Estimated by a model fitted to DFT

4H-SiC, Al on the C sublattice paired with substitutional Te on the C site at nearest-neighbour distance | surrogate HSE06 | binding energy for Al_C(-1) + Te_C(0) → Al_C–Te_C(-1) 0.32 eV
ZnO (P63mc), N_int [-1], wurtzite | ML-estimated r2SCAN | migration barrier 1.7 eV